Estimated by a model fitted to DFT

Formula & Symmetry & Case & Functional & Result \\
\hline
diamond cubic Si & Fd-3m & Ag on Si's site next to In on Si's site & ML-predicted HSE06 & Eb ((Ag_Si-In_Si)[-1] formed from Ag_Si[0] + In_Si[-1], positive means attraction) 0.87 eV \\
HfZrO4 & Pc & N on O's site next to interstitial Cr, an ordered alloy & ML-predicted HSE06 & Eb (neutral defects, positive means attraction) 2.56 eV \\
baddeleyite-type HfO2 & - & Sr_Hf-K_i & ML-estimated HSE06 & Eb (Fermi level at the host's own trapped hole's level, positive means attraction) -0.13 eV \\
wurtzite OZn & - & Al_Zn-C_O & surrogate HSE06 & Eb (neutral defects, positive means attraction) 1.22 eV \\
wurtzite GaN & - & In_Ga-Si_N & surrogate HSE06 & Eb (EF at midgap, positive means attraction) -0.04 eV \\
beta-Ga2O3 & C2/m & Fe on Ga's site next to interstitial F & ML-predicted HSE06 & Eb ((Fe_Ga-F_i)[+1] formed from Fe_Ga[+1] + F_i[0], positive means attraction) 0.31 eV \\
β-CSi & - & In_Si-Ti_C & ML-HSE06 & Eb ((In_Si-Ti_C)[-1] formed from In_Si[-1] + Ti_C[0], positive means attraction) 0.02 eV \\
zinc-blende AsGa & - & Fe_Ga-Sn_Ga & ML-estimated HSE06 & Eb ((Fe_Ga-Sn_Ga)[+1] formed from Fe_Ga[0] + Sn_Ga[+1], positive means attraction) 0.05 eV \\
cubic AsB & - & As_B-F_As & ML-predicted HSE06 & Eb (EF at the VBM, positive means attraction) 0.75 eV \\
theta-Al2O3 & - & F_O-Y_Al & ML-HSE06 & Eb (EF at the CBM, positive means attraction) 1.21 eV \\
alpha-quartz GeO2 & P3121 & Be_Ge-Hf_Ge & ML-HSE06 & Eb (neutral defects, positive means attraction) 0.8 eV \\
monoclinic O2Zr & P21/c & N_O-Zn_Zr & ML-HSE06 & Eb ((N_O-Zn_Zr)[+3] formed from N_O[+4] + Zn_Zr[-1], positive means attraction) 3.43 eV \\
bixbyite O3Y2 & - & As_O-Zr_Y & ML-estimated HSE06 & Eb ((As_O-Zr_Y)[+3] formed from As_O[+2] + Zr_Y[+1], positive means attraction) -0.01 eV \\
wurtzite AlN & - & Fe_Al-In_Al & ML-HSE06 & Eb ((Fe_Al-In_Al)[+1] formed from Fe_Al[+1] + In_Al[0], positive means attraction) 0.04 eV \\
B1 MgO & - & In_Mg-Sc_Mg & ML-HSE06 & Eb ((In_Mg-Sc_Mg)[-1] formed from In_Mg[0] + Sc_Mg[0] + e⁻, positive means attraction) 0.55 eV \\
2H-Se2W & P63/mmc & Mo_W-Nb_W & ML-HSE06 & Eb (neutral defects, positive means attraction) -0.17 eV \\
alpha-quartz SiO2 & P3221 & Na on Si's site next to Sb on Si's site & ML-estimated HSE06 & Eb (neutral defects, positive means attraction) 4.84 eV \\
molybdenite (MoS2) & P63/mmc & Re_Mo-Sc_Mo & estimated HSE06 & Eb (neutral defects, positive means attraction) 1.49 eV \\
GaInO4Zn & P2/m & Ga_Zn-Nb_Zn, ordered alloy & ML-estimated HSE06 & Eb ((Ga_Zn-Nb_Zn)[+3] formed from Ga_Zn[+1] + Nb_Zn[+2], positive means attraction) -0.61 eV \\
diamond (C) & - & B_C-Si_C & ML-estimated HSE06 & Eb ((B_C-Si_C)[0] formed from B_C[-1] + Si_C[0] + h⁺, positive means attraction) 0.29 eV \\
wurtzite BeO & - & Be_O-C_i & ML-estimated HSE06 & Eb ((Be_O-C_i)[+1] formed from Be_O[0] + C_i[+1], positive means attraction) 5.62 eV \\